# ML estimates

[ML-r2SCAN+D3] amorphous Ga25As8Te10S57 (remark: a learned potential made the glass): formation energy = -0.40 eV atom⁻¹
[ML-DFT (r2SCAN)] Mo3N2 (Fddd), (001) surface: vacuum work function = 4.03 eV
[ML-r2SCAN+rVV10] BiYTe3 (P2/m): average electron effective mass = 0.44 m_e
[ML-r2SCAN with HSE06 band edges] TaRh3 on Si(001) (remark: this method failed a lab check): Schottky barrier height for electrons = 0.60 eV
[ML-RPBE] Mg₅Ga₆O₁₄(310) slab (#36): adsorption energy of atomic hydrogen at the GGA-RPBE level = -0.21 eV
[ML-DFT (r2SCAN)] K3OsNb2O9 (P63/mmc), at 300 K: κ_L (isotopically pure) = 4.7 W m⁻¹ K⁻¹
[ML-DD-RSH-CAM] C₁₃H₁₅Cl₄NO₄ (#4), O monovacancy (V_{O}) (remark: further charges may be stable): (0/-1) thermodynamic transition level above the valence band edge = 5.96 eV
[ML-r2SCAN+U] Ba₆Zn₁₁F₃₄ (#2): predicted band gap = 5.29 eV
[ML-DFT (r2SCAN)] K₂Li₂ZrS₄ (#164): direction-averaged phonon thermal conductivity of the isotopically pure crystal at 300 K from the Boltzmann transport equation with r2SCAN = 2.66 W m⁻¹ K⁻¹
[ML-r2SCAN+rVV10 with HSE06 band edges] ML ZrS₃ contacted by NiTe₂ (remark: this method failed a lab check): Schottky barrier height for electrons = 0.19 eV
[ML-DFT (r2SCAN)] CuIrO₄(001) slab (#65): hydrogen adsorption energy calculated with the r²SCAN functional = -1.80 eV
[ML-DFT (r2SCAN)] Co₃Ni (#194) (remark: without LO-TO splitting): top zone-centre optical mode = 293 cm^-1
[ML-r2SCAN+rVV10] non-crystalline Fe-Mg-Ti-H (23 at.% Mg, 20 at.% Ti and 7 at.% H, balance Fe, density 2.848 g/cm³) (remark: a learned potential made the glass): Young's modulus E = 144 GPa
[ML-DFT (r2SCAN)] AlIn₅Cu₂S₇ (#119): shear modulus of elasticity = 22.2 GPa
[ML-hybrid DFT (HSE06)] HfRhF₆ (#166): predicted band gap = 3.13 eV
[ML-DFT (r2SCAN)] HfNiRhPt (#47): bulk modulus K = 228 GPa